Machine-learning estimates (not simulated directly).

BaTi0.5Ge0.5O3/AgNb0.25Sb0.75O3 on KNbO3(001) was studied in an ML model of a dielectric-dependent hybrid+SOC (remark: this method failed a lab check), where its valence band offset (first layer relative to the second layer) equals -0.38 eV.
amorphous C56Hf19Al20H5 at 3.399 g/cm³ was studied in ML-r2SCAN+rVV10 (remark: a learned potential made the glass), where its ΔE_f equals 0.16 eV atom⁻¹.
Fe(In) in InGa₂Sb₃ (No. 9) was studied in ML-DFT-HSE06 (remark: further charges may be stable), where its charge-state transition level (0/1+) referenced to the VBM equals 0.01 eV.
Within ML-DFT-r2SCAN, K₂Rb₃BTe₄ (No. 14) is found to have an electron effective mass of 1.49 m_e.
amorphous Si24Ge16Te30Se30 was studied in ML-DFT-HSE06 (remark: a learned potential made the glass), where its predicted bandgap without tail states equals 1.92 eV.
Within ML-r2SCAN+rVV10, the AgMg(110)/Sc₂Si₂O₇(110) interface (remark: this method failed a lab check) is found to have an ideal work of separation (W_sep) of 0.76 J m⁻².
Within ML-DFT-r2SCAN, Zr₂Ti₃Ni₂ (No. 12) is found to have a plasma energy ħω_p of 2.37 eV.
the junction between β-AlₓIn₁₋ₓGaO₃ (x = 0.75) and β-AlGaO₃, coherently strained to (010)-oriented β-Al₀.₇₅Ga₁.₂₅O₃ was studied in an ML model of a dielectric-dependent hybrid+SOC (remark: this method failed a lab check), where its valence band offset (first layer relative to the second layer) equals 0.06 eV.